Surrogate-model predictions

surrogate r2SCAN+rVV10 gives tetragonal TaO2(101) covered by hexagonal Hf(0001) a work of separation of 3.55 J/m².
surrogate r2SCAN+rVV10 predicts that rutile IrO2(101) covered by hexagonal MoC(10-10) has a work of separation of 3.33 J/m².